# Estimates from a network trained on simulations for real and hypothetical materials (not first-principles results)

With ML-r2SCAN, we obtain for EuGdAlO4 [I4mm] a predicted energy gap of 0.05 eV.
With ML-HSE06, we obtain for the (010) surface of MgNiO3 [C2/m] (from the bulk band edges) a valence band maximum below the vacuum level of 7.34 eV.
Calculations on BaSiKOx glass (Ba:Si:K = 71:15:14) with ML-r2SCAN+rVV10 (remark: a learned potential made the glass) yield a density of 5.06 g/cm³.
With ML-r2SCAN, we obtain for the (001) face of SnNa₄Se₄ [P4̄2₁c] a surface energy per unit area of 0.28 J m-2.